compound, symmetry, functional, birefringence Δn at long wavelengths
Ba2AgN, R3m, ML-r²SCAN+rVV10 shifted to the HSE06 gap, 0.16